Rough figures, taken from calculations and perturbed at random

Task: estimate the approximate HSE06 result for a vacancy left by a missing Si atom immediately neighbouring substitutional Ga on the Si site in Si-I.
Answer: transition level above valence band (0/-1) 1 eV

Task: estimate the approximate HSE06 result for the Al_B-N_B pair in bulk hexagonal BN.
Answer: binding energy of the pair in charge state +1 0.53 eV

Task: estimate the approximate HSE06 result for N on O's site next to Zr on In's site in cubic In2O3.
Answer: binding energy, neutral complex from neutral partners 0.88 eV

Q: What does approximate HSE06 give for the Al_Si-Ti_Si pair in 4H-SiC?
A: The binding energy (positive if they attract) (Fermi level at mid-gap) is 0.07 eV.

Task: estimate the approximate HSE06 result for a V_O vacancy paired with a V_Zr vacancy in HfZrO4 (Pc) (an ordered alloy) (remark: v_Zr can rearrange into a lower defect).
Answer: energy lowering upon pairing, v_O(+1) + v_Zr(-4) → v_O–v_Zr(-3) 1.42 eV

Task: estimate the approximate HSE06 result for a vacancy on the Hf sublattice next to the W_Hf substitutional defect in monoclinic HfO2 (P21/c) (remark: the host may rearrange around W_Hf–v_Hf(0); W_Hf–v_Hf can rearrange into a lower defect; the host may rearrange around v_Hf(0)).
Answer: binding energy of the neutral pair 3.4 eV

Task: estimate the approximate HSE06 result for a nearest-neighbor pair of a vacancy on the gallium site and an As_N substitution in wurtzite GaN (P63mc) (remark: As_N–v_Ga(0) can rearrange into a lower defect; As_N–v_Ga can rearrange into a lower defect).
Answer: binding energy, neutral complex from neutral partners 3.9 eV

Task: estimate the approximate HSE06 result for Zr on Si's site next to interstitial F in α-quartz SiO2 (P3221) (remark: Zr_Si–F_i can rearrange into a lower defect; F_i can rearrange into a lower defect).
Answer: binding energy (positive if they attract) (Fermi level at mid-gap) 0.8 eV

Q: What does approximate HSE06 give for substitutional Ti on the Mo site as a nearest neighbour of the Mo monovacancy in bulk 2H-MoS2?
A: The ε(0/-1) − E_V is -0.52 eV.

Task: estimate the approximate HSE06 result for a complex of the Mg_C substitutional defect and a single H interstitial at nearest-neighbour separation in diamond (remark: at or just beyond a band edge in HSE06).
Answer: transition level above valence band (+2/+1) -0.12 eV

Task: estimate the approximate HSE06 result for the Ge monovacancy in the first coordination shell of one Hf atom in place of a host Ge atom in α-quartz GeO2.
Answer: transition level below conduction band (0/-1) 2.81 eV

Task: estimate the approximate HSE06 result for one Ca atom in place of a host Al atom as a nearest neighbour of Mg at a site normally held by Al in wurtzite AlN (P63mc).
Answer: fixed-charge binding energy (q = +1) 0.38 eV

Task: estimate the approximate HSE06 result for the 1NN complex of a single In atom replacing Ga with F at a site normally held by O in β-Ga2O3.
Answer: binding energy in the neutral charge state -0.18 eV

Q: What does approximate HSE06 give for a complex of La replacing an Al atom and a H_i interstitial in α-Al2O3?
A: The position of the +2/+1 level above the VBM is 0.32 eV.